# Properties predicted by machine learning (not simulated directly)

Crystal, Theory, Remark, Result
InP/InAs0.3125P0.6875 on GaAs(001), ML-HSE06 + SOC, this method failed a lab check, valence-band offset (InP minus InAs₀.₃₁₂₅P₀.₆₈₇₅) -0.24 eV
Hg0.0625Zn0.3125Mg0.625S/ZnS0.6875Se0.3125 on Ge(110), ML-HSE06 + SOC, this method failed a lab check, valence-band offset (Hg₀.₀₆₂₅Zn₀.₃₁₂₅Mg₀.₆₂₅S minus ZnS₀.₆₈₇₅Se₀.₃₁₂₅) -0.78 eV
"CdSSe (Se content 12.5%)/In₀.₃₇₅Al₀.₅₆₂₅Ga₀.₀₆₂₅As, pseudomorphic on InP(001)", ML-HSE06 + SOC, this method failed a lab check, valence-band offset (CdS₀.₈₇₅Se₀.₁₂₅ minus In₀.₃₇₅Al₀.₅₆₂₅Ga₀.₀₆₂₅As) -1.06 eV
"SiGe (Ge content 21.875%)/AlAsP (P content 18.75%), pseudomorphic on Si₀.₄₀₆₂₅Ge₀.₅₉₃₇₅(110)", ML-HSE06 + SOC, this method failed a lab check, valence-band offset (Si₀.₇₈₁₂₅Ge₀.₂₁₈₇₅ minus AlAs₀.₈₁₂₅P₀.₁₈₇₅) 0.58 eV
"MgSTe (Te content 43.75%)/In₀.₃₁₂₅Al₀.₆₈₇₅As₀.₈₇₅P₀.₁₂₅, pseudomorphic on In₀.₂₅Ga₀.₇₅As(001)", ML-HSE06 + SOC, this method failed a lab check, valence-band offset (MgS₀.₅₆₂₅Te₀.₄₃₇₅ minus In₀.₃₁₂₅Al₀.₆₈₇₅As₀.₈₇₅P₀.₁₂₅) -0.52 eV
"In₀.₇₅Al₀.₂₅P₀.₉₃₇₅Sb₀.₀₆₂₅/Cd₀.₃₇₅Mg₀.₆₂₅S₀.₈₇₅Te₀.₁₂₅, pseudomorphic on InAs(110)", ML-HSE06 + SOC, this method failed a lab check, valence-band offset (In₀.₇₅Al₀.₂₅P₀.₉₃₇₅Sb₀.₀₆₂₅ minus Cd₀.₃₇₅Mg₀.₆₂₅S₀.₈₇₅Te₀.₁₂₅) 0.89 eV
AlAs/In0.375Al0.625As0.8125Sb0.1875 on GaSb(001), ML-HSE06 + SOC, this method failed a lab check, valence-band offset (AlAs minus In₀.₃₇₅Al₀.₆₂₅As₀.₈₁₂₅Sb₀.₁₈₇₅) -0.20 eV
"Al₀.₀₆₂₅Ga₀.₉₃₇₅P₀.₃₇₅Sb₀.₆₂₅/InAs, pseudomorphic on In₀.₅Al₀.₅As(001)", ML-HSE06 + SOC, this method failed a lab check, valence-band offset (Al₀.₀₆₂₅Ga₀.₉₃₇₅P₀.₃₇₅Sb₀.₆₂₅ minus InAs) 0.22 eV
"Al₀.₁₂₅Ga₀.₈₇₅As₀.₅₆₂₅Sb₀.₄₃₇₅/In₀.₆₂₅Al₀.₂₅Ga₀.₁₂₅P, pseudomorphic on GaAs(001)", ML-HSE06 + SOC, this method failed a lab check, valence-band offset (Al₀.₁₂₅Ga₀.₈₇₅As₀.₅₆₂₅Sb₀.₄₃₇₅ minus In₀.₆₂₅Al₀.₂₅Ga₀.₁₂₅P) 1.10 eV
"AlAsSb (Sb content 37.5%)/InAlSb (In content 50%), pseudomorphic on In₀.₆₈₇₅Ga₀.₃₁₂₅Sb(001)", ML-HSE06 + SOC, this method failed a lab check, valence-band offset (AlAs₀.₆₂₅Sb₀.₃₇₅ minus In₀.₅Al₀.₅Sb) -0.09 eV
"ZnCdSe (Zn content 25%)/InAlP (In content 56.25%), pseudomorphic on Al₀.₀₆₂₅Ga₀.₉₃₇₅As₀.₆₂₅Sb₀.₃₇₅(001)", ML-HSE06 + SOC, this method failed a lab check, valence-band offset (Zn₀.₂₅Cd₀.₇₅Se minus In₀.₅₆₂₅Al₀.₄₃₇₅P) -0.17 eV
"InAlAs (In content 81.25%)/Al₀.₆₂₅Ga₀.₃₇₅As₀.₀₆₂₅Sb₀.₉₃₇₅, pseudomorphic on InAs₀.₃₁₂₅P₀.₆₈₇₅(001)", ML-HSE06 + SOC, this method failed a lab check, valence-band offset (In₀.₈₁₂₅Al₀.₁₈₇₅As minus Al₀.₆₂₅Ga₀.₃₇₅As₀.₀₆₂₅Sb₀.₉₃₇₅) -0.57 eV
"In₀.₀₆₂₅Ga₀.₉₃₇₅As₀.₅₆₂₅Sb₀.₄₃₇₅/GaSb, pseudomorphic on InP(001)", ML-HSE06 + SOC, this method failed a lab check, valence-band offset (In₀.₀₆₂₅Ga₀.₉₃₇₅As₀.₅₆₂₅Sb₀.₄₃₇₅ minus GaSb) -0.47 eV
"InP/AlGaAs (Al content 62.5%), pseudomorphic on GaAs(001)", ML-HSE06 + SOC, this method failed a lab check, valence-band offset (InP minus Al₀.₆₂₅Ga₀.₃₇₅As) 0.04 eV
"In₀.₈₇₅Ga₀.₁₂₅As₀.₃₁₂₅P₀.₆₈₇₅/Zn₀.₄₃₇₅Cd₀.₃₁₂₅Mg₀.₂₅S₀.₁₂₅Se₀.₈₇₅, pseudomorphic on InP(001)", ML-HSE06 + SOC, this method failed a lab check, valence-band offset (In₀.₈₇₅Ga₀.₁₂₅As₀.₃₁₂₅P₀.₆₈₇₅ minus Zn₀.₄₃₇₅Cd₀.₃₁₂₅Mg₀.₂₅S₀.₁₂₅Se₀.₈₇₅) 0.79 eV
"InAsP (P content 81.25%)/InAlAs (In content 81.25%), pseudomorphic on InP(001)", ML-HSE06 + SOC, this method failed a lab check, valence-band offset (InAs₀.₁₈₇₅P₀.₈₁₂₅ minus In₀.₈₁₂₅Al₀.₁₈₇₅As) -0.31 eV
"Al₀.₁₂₅Ga₀.₈₇₅As₀.₃₇₅Sb₀.₆₂₅/InGaAs (In content 56.25%), pseudomorphic on InP(001)", ML-HSE06 + SOC, this method failed a lab check, valence-band offset (Al₀.₁₂₅Ga₀.₈₇₅As₀.₃₇₅Sb₀.₆₂₅ minus In₀.₅₆₂₅Ga₀.₄₃₇₅As) 0.45 eV
"GaAsSb (Sb content 93.75%)/AlP, pseudomorphic on InAs(001)", ML-HSE06 + SOC, this method failed a lab check, valence-band offset (GaAs₀.₀₆₂₅Sb₀.₉₃₇₅ minus AlP) 1.03 eV
"SiGe (Ge content 25%)/Pd₀.₃₁₂₅Ge₀.₆₈₇₅, pseudomorphic on Si₀.₀₃₁₂₅Ge₀.₉₆₈₇₅(001)", ML-HSE06 + SOC, this method failed a lab check, valence-band offset (Si₀.₇₅Ge₀.₂₅ minus Pd₀.₃₁₂₅Ge₀.₆₈₇₅) -0.19 eV
"InP/AlAsP (P content 12.5%), pseudomorphic on GaAs(001)", ML-HSE06 + SOC, this method failed a lab check, valence-band offset (InP minus AlAs₀.₈₇₅P₀.₁₂₅) 0.30 eV
InAs0.75Sb0.25/In0.8125Al0.1875As on AlAs0.25Sb0.75(001), ML-HSE06 + SOC, this method failed a lab check, valence-band offset (InAs₀.₇₅Sb₀.₂₅ minus In₀.₈₁₂₅Al₀.₁₈₇₅As) 0.43 eV
GaAs0.4375P0.5625/ZnTe on GaP(001), ML-HSE06 + SOC, this method failed a lab check, valence-band offset (GaAs₀.₄₃₇₅P₀.₅₆₂₅ minus ZnTe) -0.71 eV
Ge/In0.125Al0.875As on Si0.03125Ge0.96875(001), ML-HSE06 + SOC, this method failed a lab check, valence-band offset (Ge minus In₀.₁₂₅Al₀.₈₇₅As) 1.06 eV
"AlAsP (P content 12.5%)/GaAs₀.₃₇₅P₀.₂₅Sb₀.₃₇₅, pseudomorphic on In₀.₃₁₂₅Ga₀.₆₈₇₅P(001)", ML-HSE06 + SOC, this method failed a lab check, valence-band offset (AlAs₀.₈₇₅P₀.₁₂₅ minus GaAs₀.₃₇₅P₀.₂₅Sb₀.₃₇₅) -1.14 eV